Estimated by a model fitted to DFT

SnSb2Te4(0001) covered by NiB(010) by ML-predicted r2SCAN+rVV10 (remark: this method failed a lab check: work of separation) -> work of interfacial separation 0.88 J m⁻²
GaAs(111)A covered by CdBr2(0001) by ML-predicted r2SCAN+rVV10 -> work of interfacial separation 0.28 J m⁻²
Pt(001) in contact with SnO2-terminated cubic perovskite-structured BaSnO3(001) by ML-predicted r2SCAN+rVV10 (remark: this method failed a lab check: a work of adhesion's change between two substrates) -> work of separation (WoS) 1.96 J m⁻²
Pd(111) on Nb-ended Nb2AlC(0001) (211 MAX structure) by ML-predicted r2SCAN+rVV10 (remark: this method has passed no lab check, and failed one on pairs that react) -> work of separation (WoS) 5.46 J m⁻²
Fm-3m Au(100) on Fm-3m ThGe(100) by ML-predicted r2SCAN+rVV10 -> work of interfacial separation 2.42 J m⁻²
Rb2PtS2(001) covered by WC(10-11) by ML-predicted r2SCAN+rVV10 (remark: this method failed a lab check: work of separation) -> work of interfacial separation 0.41 J m⁻²
BaTe(100) covered by SrF2(111) by ML-predicted r2SCAN+rVV10 -> work of interfacial separation 0.38 J m⁻²
rhombohedral BaTiO3(11-20) covered by Pd3Sn(110) by ML-predicted r2SCAN+rVV10 (remark: this method failed a lab check: work of separation) -> work of interfacial separation 1.2 J m⁻²
V3Ge(110) covered by TaSi2(10-10) by ML-predicted r2SCAN+rVV10 -> work of interfacial separation 5.74 J m⁻²
ZnSiN2(010) covered by Ba4Sb2O(001) by ML-predicted r2SCAN+rVV10 -> work of interfacial separation 1.3 J m⁻²
MgB4(101) covered by Pd4S(110) by ML-predicted r2SCAN+rVV10 (remark: this method failed a lab check: work of separation) -> work of interfacial separation 3.46 J m⁻²
Fe(110) covered by V5Si3(110) by ML-predicted r2SCAN+rVV10 -> work of interfacial separation 5.29 J m⁻²
Pna21 LiB3O5(100) on Pa-3 MgTe2(110) by ML-predicted r2SCAN+rVV10 -> work of interfacial separation 0.66 J m⁻²
Ti(0001) covered by HfMo2(110) by ML-predicted r2SCAN+rVV10 -> work of interfacial separation 4.74 J m⁻²
CsBr(110) covered by Sb2Te3(0001) by ML-predicted r2SCAN+rVV10 -> work of interfacial separation 0.23 J m⁻²
Rh(001) in contact with B-terminated aluminium diboride-structured TaB2(0001) by ML-predicted r2SCAN+rVV10 (remark: this method has passed no lab check, and failed one on pairs that react) -> work of separation (WoS) 4.89 J m⁻²